Surrogate-model predictions

| Formula | Theory | Remark | Result |
|---|---|---|---|
| orthorhombic LaAsTe(001)/orthorhombic osmium diphosphide (010) | estimated r²SCAN+rVV10 | - | work of separation per unit area 1.12 J/m^2 |
| potassium(110)/rutile-structured tin dioxide (110) interface | estimated r²SCAN+rVV10 | this method failed a lab check: a work of adhesion's change between two substrates | interface separation energy 1.47 J/m^2 |
| monoclinic tantalum diantimonide (001)/tetragonal barium peroxide (110) | estimated r²SCAN+rVV10 | this method failed a lab check: work of separation | work of separation per unit area 3.75 J/m^2 |
| F-43m ZnSe(100) on P42/nmc HfO2(001) | estimated r²SCAN+rVV10 | - | work of separation per unit area 0.46 J/m^2 |
| P4/nmm ZrSiS(001) on P42/mnm RuO2(110) | estimated r²SCAN+rVV10 | - | work of separation per unit area 0.72 J/m^2 |
| orthorhombic LaAsTe(001)/monoclinic neodymium disulfide (010) | estimated r²SCAN+rVV10 | - | work of separation per unit area 1.12 J/m^2 |
| bcc sodium(110)/rocksaline MgMoN2(0001) | estimated r²SCAN+rVV10 | this method failed a lab check: work of separation | work of separation per unit area 1.22 J/m^2 |
| bcc chromium(110)/monoclinic titanium trisulfide (001) | estimated r²SCAN+rVV10 | this method failed a lab check: work of separation | work of separation per unit area 3.47 J/m^2 |